Estimated by a model fitted to DFT

the cubic Fe3Al (110)/cubic ScPt (111) interface was studied in ML-estimated r2SCAN+rVV10, where its interfacial work of separation equals 3.31 J m-2.
Within ML-estimated r2SCAN+rVV10, the tetragonal RuO2 (110)/tetragonal TaP (103) interface is found to have an interfacial work of separation of 1.8 J m-2.
Within ML-estimated r2SCAN+rVV10, Pnma PtGe(001) on Cmce BaSiN2(010) (remark: this method failed a lab check: work of separation) is found to have an interfacial work of separation of 0.73 J m-2.
Within ML-estimated r2SCAN+rVV10, the rhombohedral TlBiS2 (0001)/cubic CoO (100) interface is found to have an interfacial work of separation of 0.41 J m-2.
the cubic MgAl2O4 (110)/cubic Rb2O (110) interface was studied in ML-estimated r2SCAN+rVV10, where its interfacial work of separation equals 1.15 J m-2.
Within ML-estimated r2SCAN+rVV10, the orthorhombic NbB (010)/orthorhombic ZnSiN2 (010) interface (remark: this method failed a lab check: work of separation) is found to have an interfacial work of separation of 3.11 J m-2.
the cubic LuNiSb (110)/cubic SrS (100) interface was studied in ML-estimated r2SCAN+rVV10, where its interfacial work of separation equals 0.86 J m-2.
Within ML-estimated r2SCAN+rVV10, Pnma SrY2O4(001) on Fm-3m Li3Sb(100) is found to have an interfacial work of separation of 1.17 J m-2.
Within ML-estimated r2SCAN+rVV10, the tetragonal Gd2BiO2 (103)/tetragonal Sn (110) interface is found to have an interfacial work of separation of 0.75 J m-2.
the Sr (001)/InTaO4 (−111) interface was studied in ML-estimated r2SCAN+rVV10 (remark: this method failed a lab check: a work of adhesion's change between two substrates), where its interfacial work of separation equals 2.42 J m-2.
the rhombohedral Bi (0001)/tetragonal CrO2 (101) interface was studied in ML-estimated r2SCAN+rVV10, where its interfacial work of separation equals 0.79 J m-2.
Within ML-estimated r2SCAN+rVV10, P63/mmc Zn(0001) on P4/mmm TaRu(101) is found to have an interfacial work of separation of 2.94 J m-2.
the cubic Li (110)/monoclinic ScNbO4 (110) interface was studied in ML-estimated r2SCAN+rVV10 (remark: this method failed a lab check: work of separation), where its interfacial work of separation equals 1.62 J m-2.
Within ML-estimated r2SCAN+rVV10, the cubic MgPd (111)/cubic LaTe (100) interface is found to have an interfacial work of separation of 1.73 J m-2.
Within ML-estimated r2SCAN+rVV10, the orthorhombic YSi (010)/tetragonal PdHg (110) interface is found to have an interfacial work of separation of 2.16 J m-2.
the hexagonal Nb2AlC (0001)/orthorhombic YSi (001) interface was studied in ML-estimated r2SCAN+rVV10, where its interfacial work of separation equals 3.11 J m-2.
Within ML-estimated r2SCAN+rVV10, Pa-3 PdAs2(111) on P6/mmm ThNi2(0001) is found to have an interfacial work of separation of 3.77 J m-2.
Within ML-estimated r2SCAN+rVV10, Fm-3m Ag(100) on I4/mcm BaTe2(101) (remark: this method failed a lab check: work of separation) is found to have an interfacial work of separation of 1.2 J m-2.
the CuPd (110)/Nb2O5 (111) interface was studied in ML-estimated r2SCAN+rVV10 (remark: this method failed a lab check: a work of adhesion's change between two substrates), where its interfacial work of separation equals 1.09 J m-2.
Within ML-estimated r2SCAN+rVV10, Pm-3m SrHg(100) on R-3m RbTbSe2(10-11) (remark: this method failed a lab check: work of separation) is found to have an interfacial work of separation of 0.81 J m-2.
Within ML-estimated r2SCAN+rVV10, the cubic SnF3 (110)/cubic MgSe2 (110) interface is found to have an interfacial work of separation of 1.08 J m-2.
Pnma NiSi(001) on P4/mmm K2PtCl4(001) was studied in ML-estimated r2SCAN+rVV10 (remark: this method failed a lab check: work of separation), where its interfacial work of separation equals 0.46 J m-2.
the cubic PrH2 (110)/cubic TiW (110) [bcc (110)] interface was studied in ML-estimated r2SCAN+rVV10, where its interfacial work of separation equals 2.24 J m-2.
Within ML-estimated r2SCAN+rVV10, the cubic HfRu (111)/hexagonal ScB2 (0001) interface is found to have an interfacial work of separation of 5.43 J m-2.
Within ML-estimated r2SCAN+rVV10, the orthorhombic Hf3AlN (010)/orthorhombic ZnCl2 (010) interface (remark: this method failed a lab check: work of separation) is found to have an interfacial work of separation of 2.08 J m-2.
Within ML-estimated r2SCAN+rVV10, Pnna BiNbO4(010) on Pca21 ZrO2(210) is found to have an interfacial work of separation of 1.35 J m-2.
Within ML-estimated r2SCAN+rVV10, I4/m Nb5Se4(110) on Pnma Cr3C2(101) is found to have an interfacial work of separation of 2.16 J m-2.
the cubic Mo3Ge (111)/trigonal ZrTe2 (0001) interface was studied in ML-estimated r2SCAN+rVV10, where its interfacial work of separation equals 1.82 J m-2.
R-3m KYS2(10-14) on F-43m SiGe(110) was studied in ML-estimated r2SCAN+rVV10, where its interfacial work of separation equals 0.69 J m-2.
Within ML-estimated r2SCAN+rVV10, Fm-3m TiC(100) on Fm-3m PbSe(100) (remark: this method failed a lab check: work of separation) is found to have an interfacial work of separation of 0.81 J m-2.
Within ML-estimated r2SCAN+rVV10, I41/amd YSi2(001) on R-3m NaYS2(10-14) (remark: this method failed a lab check: work of separation) is found to have an interfacial work of separation of 0.77 J m-2.
I4/m Nb5Se4(110) on Pnma Ir2Si(100) was studied in ML-estimated r2SCAN+rVV10, where its interfacial work of separation equals 2.61 J m-2.